Calculated results with some random noise added

Calculations on a N–H defect pair (N_{O}–H_{i}) in beta-Ga2O3 with approximate hybrid DFT (HSE06) (remark: N_O–H_i(+5) may not be converged) yield a binding energy for N_{O}^•••• + H_{i}^• -> (N_{O}–H_{i})^••••• (positive = bound) of -1.28 eV.
Calculations on an Au–N defect pair (Au_{Si}–N_{Si}) in diamond cubic Si with approximate hybrid DFT (HSE06) yield a binding energy for n-type limit, E_F = E_c (positive = bound) of 1.43 eV.
With approximate hybrid DFT (HSE06), we obtain for F on O's site next to F on O's site in cubic Sc2O3 (Ia-3) a binding energy for F_{O}′ + F_{O}^× -> (F_{O}–F_{O})′ (positive = bound) of 0.58 eV.
With approximate hybrid DFT (HSE06), we obtain for Ga on Al's site next to Hf on Al's site in α-Al2O3 (R-3c) a binding energy for neutral defects (positive = bound) of 0.75 eV.
With approximate hybrid DFT (HSE06), we obtain for Hf on Ge's site next to a vacancy of Ge in alpha-quartz GeO2 (P3121) (remark: Hf_Ge–v_Ge(-4) may not be converged; v_Ge(-4) may not be converged; v_Ge can rearrange into a lower defect) a binding energy for Hf_{Ge}^× + V_{Ge}′′′′ -> (Hf_{Ge}–V_{Ge})′′′′ (positive = bound) of 1.55 eV.
With approximate hybrid DFT (HSE06), we obtain for a vacancy of Al next to a vacancy of N in wurtzite AlN (P63mc) (remark: v_Al can rearrange into a lower defect) a binding energy for V_{Al}^• + V_{N}^•• -> (V_{Al}–V_{N})^••• (positive = bound) of 2.3 eV.
Calculations on a N–Y defect pair (N_{O}–Y_{Zr}) in HfZrO4 (Pc) (alloy with ordered site occupancy) with approximate hybrid DFT (HSE06) (remark: the host may rearrange around N_O–Y_Zr(+4); N_O–Y_Zr(+4) may not be converged; the host may rearrange around N_O(+5); N_O(+5) may not be converged) yield a binding energy for N_{O}^••••• + Y_{Zr}′ -> (N_{O}–Y_{Zr})^•••• (positive = bound) of 0.56 eV.
Calculations on a Cl–Ga defect pair (Cl_{O}–Ga_{Zr}) in m-ZrO2 with approximate hybrid DFT (HSE06) yield a binding energy for Cl_{O}′ + Ga_{Zr}′ -> (Cl_{O}–Ga_{Zr})′′ (positive = bound) of 1.9 eV.
Calculations on a B–C defect pair (B_{Si}–C_{N}) in β-Si3N4 with approximate hybrid DFT (HSE06) yield a binding energy for B_{Si}′ + C_{N}^× -> (B_{Si}–C_{N})′ (positive = bound) of 0.06 eV.
With approximate hybrid DFT (HSE06), we obtain for a Ge–P defect pair (Ge_{Si}–P_{Si}) in alpha-quartz SiO2 a binding energy for neutral defects (positive = bound) of 1.54 eV.
Calculations on a Sr–Ti defect pair (Sr_{Hf}–Ti_{Hf}) in HfO2 (Pca2_1) with approximate hybrid DFT (HSE06) yield a binding energy for Sr_{Hf}′′ + Ti_{Hf}^× -> (Sr_{Hf}–Ti_{Hf})′′ (positive = bound) of 0.37 eV.
Calculations on interstitial H next to interstitial O in hexagonal La2O3 (P-3m1) with approximate hybrid DFT (HSE06) yield a binding energy for H_{i}^• + O_{i}′′ -> (H_{i}–O_{i})′ (positive = bound) of 1.02 eV.
Calculations on a F–F defect pair (F_{O}–F_{i}) in c-In2O3 with approximate hybrid DFT (HSE06) (remark: F_i can rearrange into a lower defect) yield a binding energy for F_{O}^• + F_{i}′ -> (F_{O}–F_{i})^× (positive = bound) of 1.11 eV.
Calculations on a F–F defect pair (F_{i}–F_{i}) in zinc-blende SiGe (F-43m) (alloy with ordered site occupancy) with approximate hybrid DFT (HSE06) (remark: F_i–F_i(0) can rearrange into a lower defect; F_i(+1) can rearrange into a lower defect; F_i can rearrange into a lower defect) yield a binding energy for F_{i}′ + F_{i}^• -> (F_{i}–F_{i})^× (positive = bound) of 1.18 eV.
With approximate hybrid DFT (HSE06), we obtain for Re on Mo's site next to Se on S's site in 2H-MoS2 (P63/mmc) (remark: the donor level of Re_Mo is probably too deep) a binding energy for Re_{Mo}^× + Se_{S}^× + e⁻ -> (Re_{Mo}–Se_{S})′ (positive = bound) of -0.35 eV.
Calculations on a N–H defect pair (N_{O}–H_{i}) in wurtzite ZnO with approximate hybrid DFT (HSE06) (remark: N_O–H_i(+4) may not be converged; the host may rearrange around N_O(+3)) yield a binding energy for N_{O}^••• + H_{i}^• -> (N_{O}–H_{i})^•••• (positive = bound) of -1.21 eV.
With approximate hybrid DFT (HSE06), we obtain for a B–Sc defect pair (B_{Si}–Sc_{Si}) in 4H-SiC a binding energy for p-type limit, E_F = E_v (positive = bound) of 1.16 eV.
With approximate hybrid DFT (HSE06), we obtain for a F–vacancy defect pair (F_{O}–V_{Sr}) in tetragonal SrTiO3 (remark: sensitive to the host's soft mode; the perfect host can distort, which the reference lacks; the host may rearrange around F_O–v_Sr(+2); a lower state of F_O–v_Sr(+2) may be missing; the host may rearrange around v_Sr(0)) a binding energy for F_{O}^• + V_{Sr}^× + h⁺ -> (F_{O}–V_{Sr})^•• (positive = bound) of 0.38 eV.
Calculations on a Hf–H defect pair (Hf_{In}–H_{i}) in InGaZnO4 (P2/m) (alloy with ordered site occupancy) with approximate hybrid DFT (HSE06) yield a binding energy for n-type limit, E_F = E_c (positive = bound) of 0.1 eV.
With approximate hybrid DFT (HSE06), we obtain for a Na–Na defect pair (Na_{Mg}–Na_{Mg}) in rock-salt MgO a binding energy for Na_{Mg}′ + Na_{Mg}′ -> (Na_{Mg}–Na_{Mg})′′ (positive = bound) of -0.31 eV.
Calculations on a F–vacancy defect pair (F_{O}–V_{O}) in rhombohedral perovskite LaAlO3 with approximate hybrid DFT (HSE06) yield a binding energy for neutral defects (positive = bound) of -0.11 eV.
Calculations on an Al-vacancy complex (Al_{Ge}–V_{Ge}) in α-Ge with approximate hybrid DFT (HSE06) (remark: Al_Ge–v_Ge(-2) may not be converged) yield a binding energy for Al_{Ge}′ + V_{Ge}′ -> (Al_{Ge}–V_{Ge})′′ (positive = bound) of 1.54 eV.
Calculations on an oxygen–silicon divacancy (V_{O}–V_{Si}) in ZrSiO4 (I4_1/amd) with approximate hybrid DFT (HSE06) (remark: v_O–v_Si can rearrange into a lower defect; v_Si(0) can rearrange into a lower defect; the host may rearrange around v_Si(0); v_Si can rearrange into a lower defect) yield a binding energy for neutral defects (positive = bound) of 5.86 eV.
With approximate hybrid DFT (HSE06), we obtain for a B–P defect pair (B_{Si}–P_{Si}) in hafnon (HfSiO4) a binding energy for neutral defects (positive = bound) of 5.65 eV.
With approximate hybrid DFT (HSE06), we obtain for an In–Na defect pair (In_{Cd}–Na_{Cd}) in sphalerite-type CdTe a binding energy for neutral defects (positive = bound) of 1.96 eV.
Calculations on a Si–F defect pair (Si_{Ga}–F_{i}) in wurtzite GaN with approximate hybrid DFT (HSE06) (remark: F_i can rearrange into a lower defect) yield a binding energy for Si_{Ga}^• + F_{i}′ -> (Si_{Ga}–F_{i})^× (positive = bound) of 0.3 eV.
With approximate hybrid DFT (HSE06), we obtain for a F–Si defect pair (F_{O}–Si_{Y}) in bixbyite Y2O3 a binding energy for F_{O}^• + Si_{Y}′ -> (F_{O}–Si_{Y})^× (positive = bound) of 1.17 eV.
With approximate hybrid DFT (HSE06), we obtain for a Nb–P defect pair (Nb_{W}–P_{Se}) in 2H-WSe2 a binding energy for E_F = E_v + E_g/2 (positive = bound) of -1.02 eV.
Calculations on a F–vacancy defect pair (F_{O}–V_{Sn}) in α-SnO with approximate hybrid DFT (HSE06) yield a binding energy for F_{O}^• + V_{Sn}′′ -> (F_{O}–V_{Sn})′ (positive = bound) of 0.69 eV.